Estimated by a model fitted to DFT

Crystal	Theory	Remark	Work of separation [J/m²]
strontium peroxide (001) [I4/mmm] covered by copper dialuminide (110) [I4/mcm]	ML-predicted r2SCAN+rVV10	this method failed a lab check: work of separation	5.42
BaZrN2(001) [P4/nmm] covered by ZrCoBi(110) [F-43m]	ML-predicted r2SCAN+rVV10	-	1.17
Pm-3m ZrRh3(111) on R-3c AlF3(0001)	ML-predicted r2SCAN+rVV10	this method failed a lab check: work of separation	1.33
barium molybdate (001) [I4_1/a] covered by BaMoO3(100) [Pm-3m]	ML-predicted r2SCAN+rVV10	this method failed a lab check: work of separation	1.51
scandium digermanide (021) [Cmcm] covered by PrCd(100) [Pm-3m]	ML-predicted r2SCAN+rVV10	-	2.55
Pm-3m LuPd(100) on P63/mmc NiSb(0001)	ML-predicted r2SCAN+rVV10	-	3.92
YPt2(110) [Fd-3m] covered by tantalum(110) [Im-3m]	ML-predicted r2SCAN+rVV10	-	4.18
vanadium(110) in contact with aluminum nitride (11−20) (wurtzite type)	ML-predicted r2SCAN+rVV10	this method failed its lab check	2.96
Pmn21 TaIrTe4(001) on P-3m1 Ti2O(10-10)	ML-predicted r2SCAN+rVV10	-	1.84
Ba2ZrO4(001) [I4/mmm] covered by palladium diarsenide (100) [Pa-3]	ML-predicted r2SCAN+rVV10	this method failed a lab check: work of separation	0.8
cobalt chromite (100) [Fd-3m] covered by barium stannate (100) [Pm-3m]	ML-predicted r2SCAN+rVV10	-	2.08
Pm-3m MgAu(111) on P63/mmc Ti2GaN(0001)	ML-predicted r2SCAN+rVV10	-	3.4